{"formula": "SrSn2P2", "sg": "P42mc", "case": "Sr vacancy", "xc": "ML-DFT-HSE06", "remark": "further charges may be stable", "E(0/−) - E_VBM [eV]": 0.02}
{"formula": "LiRu12O12", "sg": "Pmm2", "xc": "ML-DFT-r2SCAN", "heat of formation [eV atom⁻¹]": -0.89}
{"formula": "Cs2SnHgP4", "sg": "Ibam", "case": "(001) facet", "xc": "ML-r2SCAN+rVV10", "surface energy [J m-2]": 0.29}
{"formula": "ordered ZnGe0.5Si0.5As2", "sg": "I-42m", "xc": "ML-DFT-HSE06", "predicted band gap [eV]": 0.45}
{"formula": "crystalline Ni3Al–ZrO2 interface, with 4.5 interfacial O atoms per nm²", "xc": "ML-DFT-r2SCAN", "remark": "a learned potential made the glass; this method failed a lab check", "effective metal work function [eV]": 4.55}
{"formula": "In4IrPd2Pt6Rh3", "sg": "P4/mmm", "case": "(111) facet", "xc": "ML-DFT-r2SCAN", "work function [eV]": 4.67}
{"formula": "Ni-Co-B glass (36 at.% Co and 22 at.% B, balance Ni)", "xc": "ML-DFT-r2SCAN", "remark": "a learned potential made the glass", "density ρ [g/cm³]": 8.33}
{"formula": "C13H16O", "sg": "Cc", "xc": "ML-r2SCAN+rVV10", "remark": "without LO-TO splitting", "top zone-centre optical mode [cm^-1]": 3162}
{"formula": "InAs/In0.375Al0.625As0.1875Sb0.8125 on InP(001)", "xc": "ML-HSE06 + spin-orbit coupling", "remark": "this method failed a lab check", "conduction band offset Ec(second layer) − Ec(first layer) [eV]": 1.11}
{"formula": "Nb", "sg": "Im-3m", "case": "dilute Sn solute", "xc": "ML-DFT-r2SCAN", "enthalpy of dissolution of the solute from its elemental form [eV]": -0.80}
{"formula": "YbAgGa2", "sg": "Pnma", "xc": "ML-DFT-r2SCAN", "G-modulus [GPa]": 41.3}
{"formula": "Sb0.8Si0.2O2.06N0.23 on 4H-SiC", "xc": "ML-r2SCAN with hybrid band edges", "remark": "a learned potential made the glass; this method failed a lab check", "conduction band offset (insulator relative to the semiconductor) [eV]": 0.31}
{"formula": "TiNiPt6Rh8", "sg": "I4/m", "xc": "ML-DFT-r2SCAN", "heat of formation [eV atom⁻¹]": -0.23}
{"formula": "Cd2SeTe(110)/RhAs interface", "xc": "ML-DFT-r2SCAN", "interfacial energy [J m-2]": 0.77}
{"formula": "amorphous Ba68Mo32 oxide", "xc": "ML-r2SCAN+rVV10", "remark": "a learned potential made the glass", "modulus of elasticity in tension [GPa]": 36.1}
{"formula": "Y5AsS4", "sg": "Immm", "xc": "ML-DFT-r2SCAN", "plasma energy ħω_p [eV]": 5.84}
{"formula": "KCd(SbO2)3", "sg": "R3", "case": "Cd on K's site", "xc": "ML-r2SCAN with HSE06 band edges", "remark": "further charges may be stable", "E(+/0) - E_VBM [eV]": 2.55}
{"formula": "a-SiO2/(Ta,Po)Ox/a-HfO2 (Ta:Po = 75:25 in the interlayer)", "xc": "ML-DFT-r2SCAN", "remark": "a learned potential made the glass; this method failed a lab check; the HfO2 is largely crystalline", "ΔVT [V]": -0.675}
{"formula": "BaSiO3", "sg": "I41/a", "case": "(100) facet", "xc": "ML-DFT-r2SCAN", "ionization potential [eV]": 5.82}
{"formula": "Cs10S3Br4", "sg": "I4/mmm", "xc": "ML-r2SCAN+rVV10", "hole effective mass [m_e]": 3.3}
{"formula": "amorphous Te-Ge-Se-Ga (27 at.% Ge, 24 at.% Se and 13 at.% Ga, balance Te)", "xc": "ML-r2SCAN with HSE06's shift", "remark": "a learned potential made the glass; this method failed a lab check", "predicted optical band gap (Tauc) [eV]": 0.76}
{"formula": "monolayer ZrS2 on ZrC(100)", "xc": "ML-r2SCAN+rVV10", "work of adhesion W_adh for rigid separation [J m-2]": 0.90}
{"formula": "CdS1−xSex (x = 0.6875)/In0.9375Ga0.0625As0.8125Sb0.1875, coherently strained to (001)-oriented GaSb", "xc": "ML-HSE06 + spin-orbit coupling", "remark": "this method failed a lab check", "conduction band offset Ec(second layer) − Ec(first layer) [eV]": -0.30}
{"formula": "amorphous Sb48Al46Mg6 oxide", "xc": "ML-DFT-r2SCAN", "remark": "a learned potential made the glass", "predicted band gap (tail states included) [eV]": 2.87}
{"formula": "HfGeTe4(010) [Cmc21] grown on MoN(10-11) [P63mc]", "xc": "ML-r2SCAN+rVV10", "remark": "this method failed a lab check", "separation work [J m-2]": 1.22}
{"formula": "SrSnxTi1−xO3 (x = 0.5)/SrGeO3, coherently strained to (001)-oriented AgTaO3", "xc": "an ML model of a dielectric-dependent hybrid + spin-orbit coupling", "remark": "this method failed a lab check", "conduction band offset Ec(second layer) − Ec(first layer) [eV]": -2.70}
{"formula": "Al5RuO9", "sg": "P321", "xc": "ML-r2SCAN, averaged at 300 K, over all directions", "average hole effective mass [m_e]": 11.4}
{"formula": "C12H24I2FeN24S6", "sg": "P-1", "xc": "ML-r2SCAN+rVV10", "K0 [GPa]": 17.8}
{"formula": "amorphous Se-Si-As (21 at.% Si and 19 at.% As, balance Se)", "xc": "ML-r2SCAN+rVV10", "remark": "a learned potential made the glass", "density ρ [g/cm³]": 3.64}
{"formula": "Rh(111) on a TeO2(101) substrate", "xc": "ML-r2SCAN+rVV10 with HSE06 band edges", "n-type Schottky barrier height [eV]": 1.91}
{"formula": "Y2ZnCo4Rh3", "sg": "Cmmm", "xc": "ML-DFT-r2SCAN", "plasma energy ħω_p [eV]": 3.35}
{"formula": "RbPuF5", "sg": "C2/c", "xc": "ML-DFT-r2SCAN", "hole effective mass [m_e]": 22.6}